| crystal | space group | method | remark | result |
|---|---|---|---|---|
| C9H14BrNO | Cc | ML-r2SCAN+rVV10 | - | effective mass of holes 10 m0 |
| KBr2Cl(11-2) surface | #8 | ML-r2SCAN+rVV10 | - | valence band maximum below the vacuum level 6.4 eV |
| Mg4Pt3RhSr2 | #115 | ML-DFT-r2SCAN | - | Drude plasma frequency 3.8 eV |
| PdSn deposited on GaSb (001) | - | ML-DFT-r2SCAN | - | interface energy 0.6 J m-2 |
| ThO2 (110) (Fm-3m)/AlGaN2 (010) (Pmc21) [wurtzite (10-10)] heterointerface | - | ML-r2SCAN+rVV10 with HSE06 band edges | - | valence-band offset (ThO2 minus AlGaN2) -1.3 eV |
| Br-doped Ti at 500 K | - | ML-DFT-r2SCAN | - | segregation free energy at grain boundaries (ΔF_seg) -0.6 eV |
| amorphous (Ta2O5)0.504(SrO)0.496 | - | ML-r2SCAN+rVV10 | a learned potential made the glass | E-modulus 73 GPa |
| NiCu2Ga2Cr | #164 | ML-DFT-r2SCAN | - | Drude plasma frequency 4.0 eV |